Estimated by a model fitted to DFT

| crystal | theory | work of separation [J/m²] |
|---|---|---|
| ZnGeN₂ (010) with a Ta₃N₅ (110) overlayer | ML-predicted r2SCAN+rVV10 | 1.69 |
| cubic ZnS (111)B with a Ge₂Sb₂Te₅ (0001) overlayer | ML-predicted r2SCAN+rVV10 | 0.38 |
| Ca (110) with a Ru₅Si₃ (110) overlayer | ML-predicted r2SCAN+rVV10 | 3 |
| ScPt₃ (110) with a FePt (001) overlayer | ML-predicted r2SCAN+rVV10 | 4.6 |